Task: estimate the ML-DFT (r2SCAN) result for FeB in Pmmn (remark: without LO-TO splitting).
Answer: highest phonon wavenumber at q = 0 (without LO–TO splitting) 788 1/cm